Estimates, from a fitted model

Columns: ML-estimated lattice constant a [Å]; ML-estimated formation enthalpy [eV/atom]; ML-estimated Debye temperature [kelvins]; ML-estimated melting point [kelvin]
hexagonal Zr1.6Nb0.4Ga0.4Sn0.6C (space group P63/mmc) is 3.355 -0.8 430 2300
cubic KCs2RhF6 (space group Fm-3m) is 9.28 -2.6 243 1100
tetragonal ZrAgSnAs (space group P4/nmm) is 3.995 -0.61 294 1400
cubic CeNi2Pb (space group Fm-3m) is 5.967 -0.40 194 1400
cubic Sm1.95Eu0.05O3 (space group Ia-3) is 11.73 -3.8 371 2500
Cs6K3InSb4 (space group P63/mmc) is 10.84 -0.57 121 880
cubic SbO2F6 (space group Ia-3) is 8.38 -1.5 200 310
cubic Ba0.92Ni4Sb3.87Si8.13 (space group Im-3) is 7.59 -0.31 391 1200
tetragonal BaHI0.03Br0.97 (space group P4/nmm) is 4.618 -1.7 209 1100
tetragonal KCuNiPd2 (space group I4/mmm) is 4.342 -0.07 244 1100
hexagonal GdAuO (space group P-62m) is 5.190 -2.3 251 2000
tetragonal YCuAsTe (space group P4/nmm) is 4.360 -1.0 258 1600
Fe0.8Mo0.2B2 (space group P63/mmc) is 3.388 -0.28 813 2000
hexagonal Ag2Ge (space group P-62m) is 6.89 0.05 216 830
tetragonal SmHF (space group P4/nmm) is 3.951 -2.3 345 1500
hexagonal Ba3SbAs (space group P63/mmc) is 8.00 -1.2 164 1500
rhombohedral Rb2MoCl6O18 (space group R-3) is 9.24 -0.49 208 430
LaAlIr (space group P-62m) is 7.42 -0.8 225 1700
cubic AuAg2 (space group Fd-3m) is 5.445 -0.04 209 1200
cubic Li2Pd3Si (space group P4332) is 7.04 -0.64 263 1200
hexagonal Er0.4Sc0.6VSi (space group P-62m) is 5.071 -0.68 417 1900
cubic InAs0.28P0.72 (space group F-43m) is 5.863 -0.35 282 1300
rhombohedral Gd7Pt6 (space group R-3m) is 6.69 -1.1 183 1900
LaTeO (space group P-62m) is 4.437 -2.6 254 1900